Calculated results with some random noise added

crystal  space group  case  functional  result
zinc-blende GaAs  F-43m  nearest-neighbor pair of nitrogen replacing an arsenic atom and copper in place of one gallium atom  approximate HSE06  depth of the 0/-1 level below the CBM 1.54 eV
crystalline InGaZnO4, with Ga and Zn ordered in rows  -  lithium on the zinc site  approximate HSE06  CBM-referenced depth of ε(+1/0) 2.86 eV